formula, space group, functional, result
BiScS2(021), "P2/c, no. 13", an ML model of the study of adsorption in HSE06 (starting from r2SCAN's structures), hybrid-DFT (HSE06) adsorption energy for *F -0.7 eV
Na2HgSnTe2Se2(111), "P2_1/m, no. 11", ML-r2SCAN+rVV10, ionization potential 5.1 eV